Machine-learning estimates for materials that may not exist (not first-principles results)

Ga₂Pt₂Ti₃ [Immm, no. 71]
functional: ML-DFT-HSE06
estimated electronic band gap: 0.00 eV

Bi₂BrGaO₁₀Sr₂Ti₂ [P-1, no. 2]
functional: ML-HSE06 with spin-orbit coupling
estimated electronic band gap: 3.87 eV

GeHgN₄Y₂ [I-4, no. 82]
functional: ML-DFT-HSE06
estimated electronic band gap: 2.30 eV

BaF₁₀Se₂ [C2/c, no. 15]
functional: ML-HSE06+D3
estimated electronic band gap: 6.58 eV

In₃PS₃ [Pmn2₁, no. 31]
functional: ML-DFT-HSE06
estimated electronic band gap: 1.72 eV

MnSiO4 [I41md]
functional: ML-DFT-HSE06
estimated electronic band gap: 2.65 eV

GaCuIn2Te4 [I-4]
functional: ML-DFT-HSE06
estimated electronic band gap: 1.01 eV

Li2InAl [F-43m]
functional: ML-DFT-HSE06
estimated electronic band gap: 0.00 eV

PaGe17S3Br2 [P1]
functional: ML-DFT-HSE06
estimated electronic band gap: 0.55 eV

CaMgO₇V₂ [P2₁/c, no. 14]
functional: ML-DFT-HSE06
estimated electronic band gap: 4.80 eV

ZnCuCdSiTeSe3 [P1]
functional: ML-DFT-HSE06
estimated electronic band gap: 1.80 eV

BiLu₆NaP₂Se₁₅ [P-3, no. 147]
functional: ML-DFT-HSE06
estimated electronic band gap: 2.01 eV

Cs₂F₆InTl [Fm-3m, no. 225]
functional: ML-DFT-HSE06
estimated electronic band gap: 5.42 eV

calcium lanthanum sulfide (CaLa₂S₄) [I-42d, no. 122]
functional: ML-DFT-HSE06
estimated electronic band gap: 3.08 eV

Cu₂₉GeS₆Te₂₄ [C2, no. 5]
functional: ML-HSEsol
estimated electronic band gap: 0.00 eV

AgF₁₀Y₃ [Fm-3m, no. 225]
functional: ML-DFT-HSE06
estimated electronic band gap: 5.70 eV